Compound; Space group; Theory; K0 [GPa]
Nd2MnCoIr6Pt4; #189; ML-DFT-r2SCAN; 216